ML-r²SCAN+rVV10 gives the interface between Ta (110) and N-ended Ta2N (−12−11) (ε-Fe2N structure) (remark: this method failed a lab check) a metal–substrate work of adhesion W_a (not exceeding 2σ_metal) of 4.7 J/m^2. ML-r²SCAN+rVV10 predicts that Ru(0001) on Mo5Si3(101) (W5Si3 structure) (remark: this method failed a lab check) has a metal–substrate work of adhesion W_a (not exceeding 2σ_metal) of 4.9 J/m^2. ML-r²SCAN+rVV10 predicts that Sc(0001) on Sc-ended ScB2(0001) (aluminium diboride structure) (remark: this method failed a lab check) has a metal–substrate work of adhesion W_a (not exceeding 2σ_metal) of 2.8 J/m^2. ML-r²SCAN+rVV10 predicts that Ag(111) on LaOBr(001) (matlockite structure) (remark: this method failed a lab check) has a metal–substrate work of adhesion W_a (not exceeding 2σ_metal) of 0.37 J/m^2. ML-r²SCAN+rVV10 predicts that the interface between W (110) and NbN (110) (rock salt structure) (remark: this method failed a lab check) has a metal–substrate work of adhesion W_a (not exceeding 2σ_metal) of 4.5 J/m^2. ML-r²SCAN+rVV10 predicts that the interface between RuAl (110) and Ta-ended TaN (0001) (tungsten carbide structure) (remark: this method failed a lab check) has a metal–substrate work of adhesion W_a (not exceeding 2σ_metal) of 6 J/m^2. ML-r²SCAN+rVV10 predicts that the interface between Ga (010) and Pd-ended PdCoO2 (0001) (delafossite structure) (remark: this method failed a lab check) has a metal–substrate work of adhesion W_a (not exceeding 2σ_metal) of 2.7 J/m^2. ML-r²SCAN+rVV10 predicts that the interface between RuAl (110) and Al2O3 (100) (β-gallia structure) (remark: this method failed a lab check) has a metal–substrate work of adhesion W_a (not exceeding 2σ_metal) of 0.7 J/m^2.